Within ML-r2SCAN+rVV10, amorphous 85HfO2–9WO3–6SiO2 (mol%) (remark: a learned potential made the glass) is found to have a density of 8.58 g/cm³.